Estimated by a model fitted to DFT

Task: estimate the ML-predicted r2SCAN+rVV10 result for hexagonal Cd(10-10) on top of orthorhombic TiSi(110).
Answer: W_sep 1.7 J/m²

Task: estimate the ML-predicted r2SCAN+rVV10 result for tetragonal Hf2Si(001) on top of α-V3S(100).
Answer: W_sep 4 J/m²

Task: estimate the ML-predicted r2SCAN+rVV10 result for NaTl-type LiGa(111) on top of orthorhombic NaAlF4(010) (remark: this method failed a lab check: work of separation).
Answer: W_sep 0.5 J/m²

Task: estimate the ML-predicted r2SCAN+rVV10 result for hexagonal CaIn2P2(10-10) on top of rhombohedral TlBiS2(10-14).
Answer: W_sep 0.7 J/m²

Q: What does ML-predicted r2SCAN+rVV10 give for hexagonal Na3P(10-10) on top of trigonal ZrS2(0001)?
A: The W_sep is 0.6 J/m².

Q: What does ML-predicted r2SCAN+rVV10 give for L12 ThRh3(111) on top of orthorhombic V2B3(010)?
A: The W_sep is 4.3 J/m².

Q: What does ML-predicted r2SCAN+rVV10 give for Pm-3m LuPd(110) on P63/mmc Ti2AlN(10-10)?
A: The W_sep is 1.9 J/m².

Q: What does ML-predicted r2SCAN+rVV10 give for Pm-3m ScPt3(110) on P4/mmm Ba2Nb5O9(001)?
A: The W_sep is 1.9 J/m².

Q: What does ML-predicted r2SCAN+rVV10 give for fcc Pb(111) on top of orthorhombic W2C(111)?
A: The W_sep is 2.6 J/m².

Task: estimate the ML-predicted r2SCAN+rVV10 result for columbite CaNb2O6(100) on top of orthorhombic Au2O3(010).
Answer: W_sep 1.3 J/m²

Task: estimate the ML-predicted r2SCAN+rVV10 result for hexagonal Tb(0001) on top of hexagonal Nb2AlC(0001).
Answer: W_sep 3.4 J/m²

Q: What does ML-predicted r2SCAN+rVV10 give for Pmmn RuB2(001) on P213 PtAl(110)?
A: The W_sep is 3.9 J/m².

Q: What does ML-predicted r2SCAN+rVV10 give for cubic Laves phase PrPt2(110) on top of defect chalcopyrite ZnAl2Se4(001) (remark: this method failed a lab check: work of separation)?
A: The W_sep is 1.9 J/m².

Q: What does ML-predicted r2SCAN+rVV10 give for cubic VN(100) on top of cubic InP(100) (remark: this method failed a lab check: work of separation)?
A: The W_sep is 1.1 J/m².

Task: estimate the ML-predicted r2SCAN+rVV10 result for cubic FeNi3(100) on top of TaN(10-11) [P-62m].
Answer: W_sep 3.8 J/m²

Task: estimate the ML-predicted r2SCAN+rVV10 result for P63/mmc Ru(0001) on P6/mmm ZrB2(10-11).
Answer: W_sep 4.6 J/m²